Estimated by a model fitted to DFT

crystal; functional; remark; work of separation W_sep [J m-2]
P63/mmc Mo2GaC(10-10) on R-3m RbHoSe2(10-14); estimated r2SCAN+rVV10; this method failed a lab check: work of separation; 0.72